Values estimated by a neural network for materials that may not exist.

AuAl2/GaN (000-1) contact by ML-r²SCAN with HSE06 band edges (remark: this method failed a lab check) → p-type barrier height 2.36 eV